A fitted model's guesses for known or invented materials (not simulated directly):

compound; symmetry; system; functional; remark; result
rhombohedral HgIn₄As₄Se; R3m; Li_Hg defect; ML-r2SCAN+rVV10 with HSE06 band edges; further charges may be stable; (0/-) level relative to the valence band maximum 0.01 eV
amorphous C51Ta49 oxide; -; -; ML-r2SCAN with HSE06's shift; "a learned potential made the glass; this method failed a lab check"; estimated Tauc gap energy ET 4.77 eV